However they are worded, all statements below give machine-learned estimates of the named method's results, not calculations or measurements. Some random noise has been added.

When Rh(111) bonded to IrO2(101) (rutile structure) with B impurities at 4.1e14 cm⁻² in between (remark: not checked against measurements) is treated with ML-predicted r2SCAN, the work of separation (relaxed separated slabs minus the joined interface, per unit area, with the impurity on its preferred side) is 2.1 J/m2.
The interfacial work of separation (both surfaces relaxed, impurity retained by the one that binds it more strongly) that ML-predicted r2SCAN+rVV10 assigns to an overlayer of Rh(111) on calcite-type CaCO3(10-14) with B at 1/2 monolayer coverage at the buried interface (remark: this method failed a lab check: a work of adhesion's change between two substrates) is 0.96 J/m².
In the ML-predicted r2SCAN+rVV10 description of the Cu(111)/MoO3(100) (molybdite structure) interface after the addition of 1.0e15 atoms/cm² of Cl (remark: this method failed a lab check: a work of adhesion's change between two substrates), the relaxed film-substrate work of separation is 0.4 J/m2.
ML-predicted r2SCAN predicts the relaxed work of adhesion for the Ca(111)/TaN-ended Ta2N(-12-11) (ε-Fe2N structure) interface after the addition of 4.9 C atoms per square nanometre (remark: not checked against measurements) to be 2.46 J/m².
ML-predicted r2SCAN | the Pt(111)-on-Al2SiO5(101) (andalusite structure) interface carrying P at an areal density of 6.6 nm^-2 (remark: not checked against measurements) | interfacial work of separation | about 0.34 J/m2
Evaluating the interfacial work of separation for the Sn(100)/Li3PO4(110) (lithiophosphate structure) interface after the addition of 11.3 atoms of C per square nanometre (remark: not checked against measurements) with ML-predicted r2SCAN gives about 0.1 J/m².
With ML-predicted r2SCAN+rVV10, the relaxed separation energy per unit area for the Au(111)-on-rock salt-type TiN(110) interface carrying O impurities at 1.1e15 cm⁻² (remark: this method has passed no lab check, and failed one on pairs that react) is 0.66 J/m2.
Applied to the interface between Ir(111) and ZrO2(101) (tetragonal zirconia structure) containing Si impurities at 1.1e15 cm⁻² (remark: not checked against measurements), ML-predicted r2SCAN gives the relaxed adhesion energy (work per area to split the interface, minimized over which surface keeps the impurity) as 1.14 J/m².
For reference, the ML-predicted r2SCAN+rVV10 work of adhesion (energy per area to part the interface into relaxed surfaces, leaving the impurity where the energy is lower) for the interface between Os(0001) and B-type pentoxide-type Nb2O5(110) containing P at 12.2 atoms per nm² (remark: this method failed a lab check: a work of adhesion's change between two substrates) is about 0.64 J/m².
Property: impurity-modified work of separation; system: Re(0001) on ZrO2(-111) (baddeleyite structure) with 4.5e14 atoms/cm² of C between them (remark: this method failed a lab check: a work of adhesion's change between two substrates); ML-predicted r2SCAN+rVV10 value: 1.3 J/m2.
The relaxed work of separation that ML-predicted r2SCAN+rVV10 assigns to an overlayer of Cu(111) on B-ended aluminium diboride-type NbB2(0001) with Zr at a dose of 1.2e15 cm^-2 at the buried interface (remark: this method has passed no lab check, and failed one on pairs that react) is 4.1 J/m2.
In this work, the impurity-modified work of separation for an overlayer of Al3Sc(111) on SiC(11-20) (4H structure) with N at 0.62 monolayer coverage at the buried interface (remark: this method failed its lab check) at the ML-predicted r2SCAN+rVV10 level is 2.46 J/m².
If ML-predicted r2SCAN+rVV10 is used for an interface holding S at 12.8 atoms per nm² between Ir(111) and BaO-ended BaSnO3(001) (cubic perovskite structure) (remark: this method failed a lab check: a work of adhesion's change between two substrates), the resulting relaxed separation energy per unit area is about 0.57 J/m2.
Estimated relaxed adhesion energy (work per area to split the interface, minimized over which surface keeps the impurity) for an interface holding an amount of Mn equivalent to 1/2 ML between Pt(001) and Fe2P-type Pd2Si(11-21) (remark: not checked against measurements) (ML-predicted r2SCAN): 2.8 J/m².
